ML-r²SCAN predicts that IrTlCs<sub>2</sub>F<sub>6</sub> [Fm-3m] has a DOS effective mass m<sub>d</sub>* of the conduction band of 6.0 m_e. ML-r²SCAN predicts that HfSe<sub>2</sub>S<sub>6</sub> [Fdd2] has a DOS effective mass m<sub>d</sub>* of the conduction band of 2.64 m_e. ML-r2SCAN+rVV10 gives H26C7S8N4 [P1] a DOS effective mass m<sub>d</sub>* of the conduction band of 4.8 m_e. ML-r²SCAN predicts that Li<sub>2</sub>Na<sub>3</sub>Cl<sub>5</sub>O<sub>20</sub> [Pnma] has a DOS effective mass m<sub>d</sub>* of the conduction band of 0.81 m_e. ML-r²SCAN predicts that CaSi2Se2 [Fddd] has a DOS effective mass m<sub>d</sub>* of the conduction band of 0.74 m_e. ML-r²SCAN predicts that ZnSn<sub>2</sub>O<sub>10</sub>P<sub>2</sub> [Fdd2] has a DOS effective mass m<sub>d</sub>* of the conduction band of 0.44 m_e. ML-r²SCAN predicts that BiY3S6 [P21/m] has a DOS effective mass m<sub>d</sub>* of the conduction band of 2.7 m_e. ML-r2SCAN+rVV10 predicts that NpCsCl<sub>6</sub> [R-3m] has a DOS effective mass m<sub>d</sub>* of the conduction band of 8.9 m_e. ML-r²SCAN predicts that LaSiO<sub>4</sub>H [P2<sub>1</sub>2<sub>1</sub>2<sub>1</sub>] has a DOS effective mass m<sub>d</sub>* of the conduction band of 2.02 m_e. ML-r²SCAN predicts that Li3FeRh2O6 [C2/m] has a DOS effective mass m<sub>d</sub>* of the conduction band of 14.5 m_e. ML-r2SCAN+rVV10 predicts that TlMgCl3 [Pnma] has a DOS effective mass m<sub>d</sub>* of the conduction band of 1.22 m_e. ML-r2SCAN+rVV10 predicts that Si<sub>11</sub>H<sub>12</sub>F<sub>2</sub>N<sub>4</sub>O<sub>3</sub> [Cm] has a DOS effective mass m<sub>d</sub>* of the conduction band of 3.4 m_e. ML-r2SCAN+rVV10 gives Sr<sub>3</sub>Ba<sub>3</sub>Sb<sub>2</sub>N<sub>2</sub> [P6<sub>3</sub>/mmc] a DOS effective mass m<sub>d</sub>* of the conduction band of 0.81 m_e. ML-r2SCAN+rVV10 gives C14H19IO2 [P-1] a DOS effective mass m<sub>d</sub>* of the conduction band of 7.8 m_e. ML-r2SCAN+rVV10 gives B<sub>8</sub>As<sub>2</sub>H<sub>13</sub>ClO<sub>7</sub> [P3m1] a DOS effective mass m<sub>d</sub>* of the conduction band of 2.40 m_e. ML-r²SCAN gives Hf<sub>2</sub>ZnO<sub>5</sub> [P6<sub>3</sub>/mmc] a DOS effective mass m<sub>d</sub>* of the conduction band of 0.49 m_e. ML-r²SCAN predicts that La<sub>4</sub>Si<sub>4</sub>O<sub>13</sub> [Pc] has a DOS effective mass m<sub>d</sub>* of the conduction band of 13.1 m_e. ML-r2SCAN+rVV10 predicts that Hg<sub>2</sub>Zn<sub>7</sub>Sb<sub>4</sub>S<sub>17</sub> [P4/nmm] has a DOS effective mass m<sub>d</sub>* of the conduction band of 1.18 m_e. ML-r2SCAN+U+rVV10 predicts that Mn<sub>3</sub>Na<sub>2</sub>Rb<sub>3</sub>KI<sub>4</sub>Br<sub>8</sub> [P-1] has a DOS effective mass m<sub>d</sub>* of the conduction band of 0.89 m_e. ML-r²SCAN gives SrInNbO5 [C2/c] a DOS effective mass m<sub>d</sub>* of the conduction band of 0.61 m_e. ML-r2SCAN+rVV10 predicts that In<sub>2</sub>BeI<sub>4</sub> [P2<sub>1</sub>] has a DOS effective mass m<sub>d</sub>* of the conduction band of 1.15 m_e. ML-r2SCAN+rVV10 gives CrLiP<sub>2</sub>Se<sub>4</sub>S<sub>3</sub> [C2] a DOS effective mass m<sub>d</sub>* of the conduction band of 3.8 m_e. ML-r²SCAN predicts that SnPdK<sub>2</sub>H<sub>6</sub> [Fm-3m] has a DOS effective mass m<sub>d</sub>* of the conduction band of 1.25 m_e. ML-r2SCAN+rVV10 predicts that potassium astatide (KAt) [Fm-3m] has a DOS effective mass m<sub>d</sub>* of the conduction band of 0.252 m_e. ML-r2SCAN+rVV10 gives MoCs<sub>2</sub>Se<sub>4</sub> [Pnma] a DOS effective mass m<sub>d</sub>* of the conduction band of 1.53 m_e. ML-r2SCAN+rVV10 gives CdBaCl<sub>4</sub> [P2/m] a DOS effective mass m<sub>d</sub>* of the conduction band of 0.50 m_e. ML-r²SCAN predicts that NbVO4 [Cmmm] has a DOS effective mass m<sub>d</sub>* of the conduction band of 1.35 m_e. ML-r²SCAN predicts that BiMgO<sub>3</sub> [C2/c] has a DOS effective mass m<sub>d</sub>* of the conduction band of 1.49 m_e. ML-r²SCAN predicts that SrNa<sub>3</sub>B<sub>5</sub>O<sub>10</sub> [P-1] has a DOS effective mass m<sub>d</sub>* of the conduction band of 0.57 m_e. ML-r²SCAN predicts that Sr<sub>2</sub>SGeN<sub>4</sub> [Pmn2<sub>1</sub>] has a DOS effective mass m<sub>d</sub>* of the conduction band of 0.75 m_e. ML-r²SCAN predicts that Al<sub>2</sub>C<sub>3</sub>N<sub>6</sub> [R-3c] has a DOS effective mass m<sub>d</sub>* of the conduction band of 1.30 m_e. ML-r²SCAN gives BaHoTaO5 [C2/c] a DOS effective mass m<sub>d</sub>* of the conduction band of 1.40 m_e.